Rb3Na3Ta2Te8 in I-43m, C on Te's site / an ML model of the study of a defect (r2SCAN, against HSE06's band edges) (remark: further charges may be stable) / defect formation energy E_f (EF at midgap, most favorable chemical potentials): 4.2 eV
B2WO4(TeO3)2 in C2/c / ML-r2SCAN+rVV10 (remark: without LO-TO splitting) / highest Γ-point phonon frequency: 1230 1/cm
BeBi7SbAs2Pd22 in P4/mmm, tetragonal / ML-r²SCAN / bulk modulus B: 125 GPa
Pb3Dy14Se24 in C2, monoclinic / ML-HSE (remark: without LO-TO splitting) / highest Γ-point phonon frequency: 206 1/cm
Pb (111)/lithium niobate-type LiTaO3 (11−20) stack / ML-r2SCAN+rVV10 (remark: this method failed a lab check) / work of separation W_sep: 0.4 J/m²
AlxGa1−xAs (x = 0.5625)/In0.0625Ga0.9375As0.75P0.25 heterojunction, (001) orientation, at the in-plane lattice constant of GaAs / ML-HSE06 + SOC (remark: this method failed a lab check) / valence band step from In0.0625Ga0.9375As0.75P0.25 to Al0.5625Ga0.4375As: -0.2 eV
C9H5N3S in P-1 / ML-r2SCAN+rVV10 / electron effective mass: 5 m0
DyCuGe(10-10) in P63mc, hexagonal / ML-r²SCAN / work function φ: 2.7 eV